{"compound": "OS3Sr4", "space_group": "P-1, No. 2", "system": "V_S, in the growth that favours it most", "method": "ML-r2SCAN+rVV10 with HSE06 band edges", "remark": "further charges may be stable", "defect formation energy with EF halfway between the VBM and CBM [eV]": -0.58}